Estimated by a model fitted to DFT

Within surrogate r2SCAN+rVV10, Os(101̄1) grown on Zr₂InN(0001) is found to have a work of separation per unit area of 5.71 J/m2.
Pbcn V2C(010) on Fddd TiGe2(010) was studied in surrogate r2SCAN+rVV10, where its work of separation per unit area equals 3.48 J/m2.
Within surrogate r2SCAN+rVV10, P63/mmc MoSe2(0001) on P63mc AlN(11-20) is found to have a work of separation per unit area of 0.39 J/m2.
CuMnAs(001) grown on SrHfO₃(101) was studied in surrogate r2SCAN+rVV10 (remark: this method failed a lab check: work of separation), where its work of separation per unit area equals 1.42 J/m2.
Within surrogate r2SCAN+rVV10, CuSe₂(001) grown on Ti₃O(101̄0) is found to have a work of separation per unit area of 3.95 J/m2.
Li(110) on Sn-ended Zr2SnC(0001) (211 MAX structure) was studied in surrogate r2SCAN+rVV10 (remark: this method has passed no lab check, and failed one on pairs that react), where its interface separation energy equals 2.29 J/m2.
Within surrogate r2SCAN+rVV10, LaS(100) grown on Mo₅Si₃(101) is found to have a work of separation per unit area of 1.9 J/m2.
Ti₅Si₃(101̄0) grown on Fe₃Al₂Si₄(010) was studied in surrogate r2SCAN+rVV10, where its work of separation per unit area equals 3.69 J/m2.
I41md TaAs(103) on Fm-3m Al(110) was studied in surrogate r2SCAN+rVV10, where its work of separation per unit area equals 1.64 J/m2.
KCuO₂(110) grown on ZnSe(110) was studied in surrogate r2SCAN+rVV10, where its work of separation per unit area equals 0.45 J/m2.
Within surrogate r2SCAN+rVV10, Pd(111) on α-silicon nitride-structured Si₃N₄(101̄0) (remark: this method failed its lab check) is found to have an interface separation energy of 2.51 J/m2.
Sc₂C(0001) grown on CsCuO(110) was studied in surrogate r2SCAN+rVV10 (remark: this method failed a lab check: work of separation), where its work of separation per unit area equals 0.45 J/m2.
Pd₃Te₂(021) grown on SrPd₅(101̄0) was studied in surrogate r2SCAN+rVV10, where its work of separation per unit area equals 2.48 J/m2.
I4/mmm TaNi2(001) on P-4m2 InGaAs2(100) [zincblende (110)] was studied in surrogate r2SCAN+rVV10 (remark: this method failed a lab check: work of separation), where its work of separation per unit area equals 2.68 J/m2.
monoclinic ZrO₂(110) grown on BaGeO₃(001) was studied in surrogate r2SCAN+rVV10, where its work of separation per unit area equals 1.31 J/m2.
Within surrogate r2SCAN+rVV10, BaSrTi₂O₆(110) [perovskite (100)] grown on KTaO₃(100) is found to have a work of separation per unit area of 1.19 J/m2.